ML-r²SCAN with HSE06's shift predicts that non-crystalline 39La2O3-23.6Nb2O5-37.4HfO2 (mol%) (remark: a learned potential made the glass; this method failed a lab check) has a predicted Tauc optical gap of 4.7 eV.
ML-r²SCAN with HSE06's shift predicts that non-crystalline 73.8P2O5-13.1Al2O3-13.1GeO2 (mol%) (remark: a learned potential made the glass; this method failed a lab check) has a predicted Tauc optical gap of 6.6 eV.
ML-r²SCAN with HSE06's shift predicts that non-crystalline 49.7TeO2-29.1ZrO2-12.1Ta2O5-9.1Al2O3 (mol%) (remark: a learned potential made the glass; this method failed a lab check) has a predicted Tauc optical gap of 4.0 eV.
ML-r²SCAN with HSE06's shift gives amorphous Zn75Zr25 oxynitride with 41% N (remark: a learned potential made the glass; this method failed a lab check) a predicted Tauc optical gap of 2.6 eV.
ML-r²SCAN with HSE06's shift gives non-crystalline 51.3TiO2-41.7GeO2-7Ta2O5 (mol%) (remark: a learned potential made the glass; this method failed a lab check) a predicted Tauc optical gap of 4.4 eV.
ML-r²SCAN with HSE06's shift predicts that non-crystalline Sn14Ga45Se41 (remark: a learned potential made the glass; this method failed a lab check) has a predicted Tauc optical gap of 0.9 eV.
ML-r²SCAN with HSE06's shift gives amorphous Ge19Se55S12Te14 (remark: a learned potential made the glass; this method failed a lab check) a predicted Tauc optical gap of 1.5 eV.
ML-r²SCAN with HSE06's shift gives non-crystalline Si0.72Mg0.28O0.382N0.892 (remark: a learned potential made the glass; this method failed a lab check) a predicted Tauc optical gap of 4.8 eV.
ML-r²SCAN with HSE06's shift gives amorphous Te42Ta22Bi20Zn16 oxide (remark: a learned potential made the glass; this method failed a lab check) a predicted Tauc optical gap of 3.8 eV.
ML-r²SCAN with HSE06's shift gives non-crystalline Ge3Nb70Se27 (remark: a learned potential made the glass; this method failed a lab check) a predicted Tauc optical gap of 2.7 eV.
ML-r²SCAN with HSE06's shift predicts that non-crystalline 76.2SiO2-10.5Al2O3-13.3ZnO (mol%) (remark: a learned potential made the glass; this method failed a lab check) has a predicted Tauc optical gap of 5.6 eV.
ML-r²SCAN with HSE06's shift gives non-crystalline 81Nb2O5-19Y2O3 (mol%) (remark: a learned potential made the glass; this method failed a lab check) a predicted Tauc optical gap of 4.3 eV.